Surrogate-model predictions

cubic CuI(110) deposited on tetragonal HfO<sub>2</sub>(001) / ML-predicted r²SCAN+rVV10 / work of separation 0.24 J/m²
Pnma PdGe(101) on F-43m CuI(111)A / ML-predicted r²SCAN+rVV10 (remark: this method failed a lab check: work of separation) / work of separation 0.85 J/m²
rhombohedral GaF<sub>3</sub>(10-14) deposited on orthorhombic SrZrO<sub>3</sub>(001) / ML-predicted r²SCAN+rVV10 / work of separation 1.89 J/m²
cubic LaRh<sub>2</sub>(100) deposited on tetragonal AgGaS<sub>2</sub>(101) / ML-predicted r²SCAN+rVV10 (remark: this method failed a lab check: work of separation) / work of separation 2.37 J/m²
rhombohedral KLaS<sub>2</sub>(0001) deposited on trigonal SnS<sub>2</sub>(0001) / ML-predicted r²SCAN+rVV10 / work of separation 0.3 J/m²
orthorhombic Cr<sub>3</sub>C<sub>2</sub>(001) deposited on rhombohedral NaInS<sub>2</sub>(10-14) / ML-predicted r²SCAN+rVV10 (remark: this method failed a lab check: work of separation) / work of separation 2.16 J/m²
hexagonal Pm(0001) deposited on fcc Pd(111) / ML-predicted r²SCAN+rVV10 / work of separation 4.36 J/m²
Fm-3m KCl(100) on Fm-3m BaO(100) / ML-predicted r²SCAN+rVV10 / work of separation 0.26 J/m²
P63/mmc K3Sb(10-10) on Fm-3m PbS(110) / ML-predicted r²SCAN+rVV10 / work of separation 0.58 J/m²
NiAs-type RhTe(10-10) deposited on rock-salt ThSe(100) / ML-predicted r²SCAN+rVV10 / work of separation 1.7 J/m²
fergusonite GdNbO<sub>4</sub>(010) deposited on hexagonal BN(0001) / ML-predicted r²SCAN+rVV10 / work of separation 0.3 J/m²
P-6m2 WC(10-10) on P-6m2 MoC(11-20) / ML-predicted r²SCAN+rVV10 / work of separation 4.87 J/m²
Mo<sub>5</sub>Si<sub>3</sub>(101) (W5Si3 type) with an Al(111) overlayer / ML-predicted r²SCAN+rVV10 (remark: this method has passed no lab check, and failed one on pairs that react) / work of separation 3.33 J/m²
cubic LaH<sub>2</sub>(111) deposited on cubic NaBr(100) / ML-predicted r²SCAN+rVV10 (remark: this method failed a lab check: work of separation) / work of separation 0.37 J/m²
RuO<sub>2</sub>(110) (rutile type) with a Fe(110) overlayer / ML-predicted r²SCAN+rVV10 (remark: this method has passed no lab check, and failed one on pairs that react) / work of separation 3.63 J/m²
cubic MgAu(110) deposited on D03 LaMg<sub>3</sub>(110) / ML-predicted r²SCAN+rVV10 / work of separation 1.91 J/m²
C49 ZrSi<sub>2</sub>(010) deposited on orthorhombic RbO(011) / ML-predicted r²SCAN+rVV10 (remark: this method failed a lab check: work of separation) / work of separation 0.55 J/m²
tetragonal FePt(001) deposited on tetragonal TiGa<sub>3</sub>(001) / ML-predicted r²SCAN+rVV10 / work of separation 5.13 J/m²
hexagonal Nb<sub>2</sub>GaC(0001) deposited on cubic TiRu(111) / ML-predicted r²SCAN+rVV10 / work of separation 4.61 J/m²
tetragonal CoSn<sub>2</sub>(101) deposited on hexagonal AlN(10-10) / ML-predicted r²SCAN+rVV10 (remark: this method failed a lab check: work of separation) / work of separation 1.43 J/m²
F-43m InP(111)A on F-43m ZnSe(111)A / ML-predicted r²SCAN+rVV10 / work of separation 0.84 J/m²
Pbca HfO2(001) on Fm-3m LiCl(100) / ML-predicted r²SCAN+rVV10 / work of separation 0.89 J/m²
pyrite-type PdAs<sub>2</sub>(111) deposited on hexagonal Ti(0001) / ML-predicted r²SCAN+rVV10 / work of separation 3.87 J/m²
R-3 La4Ti3O12(01-12) on P-31m PbSb2O6(11-20) / ML-predicted r²SCAN+rVV10 / work of separation 1.26 J/m²